# A fitted model's guesses for known or invented materials (not calculations)

According to ML-r2SCAN, quasi-harmonic to first order, intermetallic CuAl3 [No. 62] has a mean linear thermal expansion at 300 K by r2SCAN of 15.0 10⁻⁶/K.